Formula & Symmetry & Method & Electrical resistivity at 300 K [μΩ·cm] \\
\hline
tetragonal ErSc3AlGe2Au & I-4m2 & ML-DFT-r2SCAN & 71 \\
tetragonal Au3YGe & P4/nmm & ML-DFT-r2SCAN & 38.8 \\
tetragonal Pt8Al & I4/mmm & ML-PBEsol+SOC & 15.6 \\
monoclinic Y4GeTe3 & P2/c & ML-DFT-r2SCAN & 30.8 \\
orthorhombic MoCu3O3 & Cmmm & ML-DFT-r2SCAN & 28.9 \\
rhombohedral Sc6Zr2N3 & R-3m & ML-DFT-r2SCAN & 69 \\
cubic TiAg2Sc & Fm-3m & ML-DFT-r2SCAN & 39.2 \\
cubic GaEr3O & Pm-3m & ML-DFT-PBEsol & 31.7 \\
monoclinic Ti3Hf2BN4 & C2/m & ML-DFT-r2SCAN & 26.3 \\
tetragonal InRu5Zr4 & P4/mmm & ML-DFT-r2SCAN & 8.3 \\
tetragonal Ag2DySi2 & I4/mmm & ML-DFT-r2SCAN & 12.0 \\
PtBi & P63/mmc & ML-DFT-r2SCAN & 12.8 \\
monoclinic HfSc5C4 & C2/m & ML-DFT-r2SCAN & 64 \\
Hf5As4 & I4/m & ML-DFT-r2SCAN & 58 \\
cubic InZn2AlLi4 & F-43m & ML-DFT-r2SCAN & 8.8 \\
monoclinic Zr5O3 & P2_1 & ML-DFT-PBEsol & 104 \\
ScZr3Ru4 & Im-3m & ML-DFT-PBEsol & 4.24 \\
Al2Cu2Rh2Au & R3 & ML-DFT-r2SCAN & 13.3 \\
rhombohedral InMgLi & R-3m & ML-DFT-r2SCAN & 14.7 \\
monoclinic AlZn2CuZr2 & C2/m & ML-DFT-r2SCAN & 42.4 \\
tetragonal Pd2UGe2 & I4/mmm & ML-DFT-PBEsol & 59 \\
tetragonal Mg2YbCa2Sr & I4mm & ML-PBEsol+SOC & 25.3 \\
trigonal Ni3Ge & P-31m & ML-DFT-r2SCAN & 16.0 \\
monoclinic Ti2Zr2Si3 & C2/m & ML-DFT-r2SCAN & 41.1 \\